Q: What does ML-r2SCAN+rVV10 give for monoclinic K2 Pa1 Te3 (space group Pm, No. 6)?
A: The bulk modulus B is 23 GPa.

Q: What does ML-r2SCAN give for Ru3Bi on amorphous ZrO2 (remark: a learned potential made the glass; this method failed a lab check)?
A: The Φ<sub>m</sub>,eff is 4.4 eV.

Q: What does ML-r2SCAN give for the (101) surface of LaInGe2 (space group P4/mmm)?
A: The work function is 3.6 eV.

Task: estimate the ML-r2SCAN+rVV10 result for monoclinic C<sub>12</sub>H<sub>14</sub>O<sub>7</sub> (space group P2<sub>1</sub>, No. 4).
Answer: estimated band-gap energy 4.2 eV

Q: What does ML-r2SCAN give for orthorhombic Mg1 N2 W1(010) surface (space group Pnnm, No. 58)?
A: The VBM depth below vacuum is 3.0 eV.

Task: estimate the ML-r2SCAN with HSE06 band edges result for the Pt<sub>2</sub>Sn<sub>3</sub>–c-BN (001) interface (remark: this method failed a lab check).
Answer: Schottky barrier to the conduction band 3.3 eV

Task: estimate the ML-HSE06 result for Ca15Ta4P6O40 (space group P-6).
Answer: clamped-ion dielectric permittivity ε(∞) 3.0

Q: What does ML-r2SCAN+rVV10 give for trigonal Cd1 K1 Mn1 Te3(0001) surface (space group P-3m1, No. 164)?
A: The work function is 3.5 eV.